Compound, Symmetry, Case, Method, Formation energy [eV]
hexagonal Fe2V, P6_3/mmc, "neutral vanadium-site vacancy, V-rich", ML-r2SCAN, 2.72